Values estimated by a neural network for real and hypothetical materials (not calculations).

With ML-RPBE, we obtain for Ag1 Sc2 Y2(010) surface [Cmmm, #65] an E_ads(N) from RPBE of -3.1 eV.
With ML-r2SCAN, we obtain for Pt1 Sb1 Zr1 [F-43m, #216] a shear modulus G of 31 GPa.
With ML-r2SCAN+rVV10, we obtain for a-Ti6Te76S18 (remark: a learned potential made the glass) a dens. of 5.2 g/cc.
Calculations on a V_O^× center in Bi2 Cl2 Hg3 O6 Zn1 [C2/c, #15] (O-rich) with ML-r2SCAN yield a formation energy of 2.3 eV.
Calculations on H6 La1 Zn2 [Pnma, #62] with ML-HSE06 yield a formation enthalpy of -0.2 eV per atom.
Calculations on Cu2 F18 Fe1 Ni4 Sr1 [P-1, #2] with ML-HSE06 yield an ε∞ of 3.0.
With ML-r2SCAN+U, we obtain for Sr4NiRuO8 [Cmmm] a predicted E_gap of 0.0 eV.
With ML-HSE06, we obtain for Ca1 La1 O6 Re1 [Pc, #7] a formation enthalpy of -2.6 eV per atom.
Calculations on a Sb_Mo center in Bi1 Mo2 O9 Y1 [C2/c, #15] with ML-DD-RSH-CAM (remark: further charges may be stable) yield a (0/−1) acceptor level above the valence band of 2.1 eV.
Calculations on Cd1 Cl12 Cs4 Pb2 Zn1 [P-1, #2] with ML-r2SCAN+rVV10 yield a hole effective mass mp* of 0.9 m_e.
Calculations on Rb2CaIn2SnTe6 [P-1] with ML-r2SCAN+rVV10 yield a formation enthalpy of -0.9 eV per atom.
With ML-r2SCAN+rVV10, we obtain for Ca1 Hg1 Te2 [I-42d, #122] (temperature: 300) an average lattice thermal conductivity κL at room temperature without isotope scattering (Boltzmann transport equation, r2SCAN) of 0.3 W m-1 K-1.
With ML-r2SCAN+rVV10 with HSE06 band edges, we obtain for the InF3(01-12)/Sr3V2O8(0001) heterointerface a VBO (InF3 relative to Sr3V2O8) of -5.1 eV.
With ML-r2SCAN, we obtain for Ga1 Si3 [P-3m1, #164] a room-temperature resistivity of 30 micro-ohm cm.
Calculations on the Pr2O2Se(0001)/SrCuAs(10-10) heterointerface with ML-r2SCAN+rVV10 with HSE06 band edges (remark: 4f levels left out) yield a VBO (Pr2O2Se relative to SrCuAs) of -2.0 eV.
Calculations on a Sn(110) contact on AcOBr(001) with ML-r2SCAN+rVV10 with HSE06 band edges (remark: this method failed a lab check) yield a φBn of 2.1 eV.
With ML-r2SCAN+rVV10, we obtain for dilute-limit Sn incorporation in carbon [P6_3/mmc, #194] a ΔH_sol (elemental solute reference) of 7.3 eV.
Calculations on Lu7Zr8N16 [Cmcm] with ML-r2SCAN yield a Drude plasma energy ħΩ_p of 3.2 eV.
With ML-r2SCAN+rVV10, we obtain for YScSiO5 [C2/c] a predicted E_gap of 5.0 eV.
With ML-r2SCAN+rVV10 with HSE06 band edges, we obtain for Fm-3m KCl(100) on Pna21 BeSiN2(010) a VBO (KCl relative to BeSiN2) of -1.8 eV.
With an ML model of a learned potential, we obtain for amorphous 91.7SiO2·4.2Sc2O3·4.2SrO a dens. of 2.4 g/cc.
With ML-r2SCAN, we obtain for Al1 Ca1 [Cmcm, #63] a room-temperature resistivity of 29 micro-ohm cm.
Calculations on the MgO2H2(0001)/monoclinic Ga2O3(100) heterointerface with ML-r2SCAN+rVV10 with HSE06 band edges yield a VBO (MgO2H2 relative to Ga2O3) of 1.0 eV.
Calculations on a dilute S solute in Cr [Im-3m] with ML-r2SCAN yield a ΔH_sol (elemental solute reference) of 1.3 eV.